Approximate values: calculated results with some random noise added.

As for a vacancy of O next to a vacancy of O in HfZrO4 (Pc, an ordered alloy), the metastable transition level above valence band (+4/+3) with approximate DFT-HSE06 comes out at about 3.85 eV.
The approximate HSE06 + SOC shift of the electron barrier for gallium substituted for silicon at site 3 (next to 2 Ge and 2 Si) in atomic plane 2 of wide sample 6 of an amorphous Ti$_{0.50}$(Si,Ge)0.50 contact on Si$_{0.5}$Ge$_{0.5}$ is 0.14 eV.
The approximate DFT-r2SCAN upper bound on the migration barrier (within the (0 0 1) plane) for gallium-vacancy-assisted migration of gallium-site titanium in gallium oxide (Ga$_{2}$O$_{3}$) (C2/m, no. 12, β-phase, doubly negative) is about 3.2 eV.
The approximate DFT-HSE06 functional places the transition level below conduction band (+1/0) for Ga on Si's site next to P on Si's site in alpha-quartz SiO2 (P3221) at about 7.07 eV.
